1. CuTa2Te4 (Pm): ML-r2SCAN G-modulus 33.9 GPa
2. DyZnSi(20-21) (P6_3/mmc): ML-r2SCAN γ_surf 1.43 J m-2